Estimated by a model fitted to DFT

| Crystal | Symmetry | System | Theory | Remark | Result |
|---|---|---|---|---|---|
| silicon | - | (Mnᵢ–Nᵢ) defect complex | ML-predicted DFT-HSE06 | shallow levels aren't counted | (0/+) CTL above the VBM 0.6 eV |
| indium phosphide | - | (Be_In–Sr_In) defect complex | ML-predicted DFT-HSE06 | shallow levels aren't counted | (2-/0) CTL above the VBM 0.43 eV |
| wurtzite GaN | P63mc | Si on N's site next to Te on N's site | ML-DFT-HSE06 | shallow levels aren't counted | (2+/3+) CTL above the VBM 0.29 eV |
| 4H-silicon carbide | P6₃mc | (Hf_C–Mg_Si) defect complex | ML-predicted DFT-HSE06 | shallow levels aren't counted | (2+/3+) CTL above the VBM 0.13 eV |
| HZO | Pc | (S_O–Sc_Hf) defect complex, ordered alloy phase | estimated DFT-HSE06 | shallow levels aren't counted | (3+/5+) CTL above the VBM 1.26 eV |
| rhombohedral perovskite lanthanum aluminate | - | (Ca_Al–Clᵢ) defect complex | surrogate DFT-HSE06 | shallow levels aren't counted | (+/2+) CTL above the VBM 0.43 eV |
| bixbyite In2O3 | Ia-3 | Be on In's site next to Zn on In's site | ML-DFT-HSE06 | shallow levels aren't counted | (-/0) CTL above the VBM 1.6 eV |
| cubic boron arsenide | - | (Ag_B–Be_B) defect complex | ML-DFT-HSE06 | shallow levels aren't counted | (0/+) CTL above the VBM 0.07 eV |
| θ-alumina | C2/m | (Sn_Al–Mnᵢ) defect complex | surrogate DFT-HSE06 | shallow levels aren't counted | (3+/4+) CTL above the VBM 0.6 eV |
| monoclinic HfO2 | P21/c | La on Hf's site next to interstitial Co | estimated DFT-HSE06 | shallow levels aren't counted | (2+/3+) CTL above the VBM 0.16 eV |
| boron nitride | F4̄3m | (Mo_B–Hᵢ) defect complex | ML-estimated DFT-HSE06 | shallow levels aren't counted | (2+/3+) CTL above the VBM 0.75 eV |